Machine-learning estimates, not calculations

| Crystal | Space group | Case | Theory | Result |
|---|---|---|---|---|
| monoclinic hafnium dioxide | - | complex formed by As replacing O and Li replacing Hf | ML-predicted HSE | E_b for (As_O–Li_Hf)⁺⁴ from As_O⁺⁵ + Li_Hf⁻¹ (energy released on pairing) 6.04 eV |
| α-Al2O3 | R-3c | Y on Al's site next to interstitial Na | ML-estimated HSE | E_b for neutral pair from neutral constituents (energy released on pairing) 0.52 eV |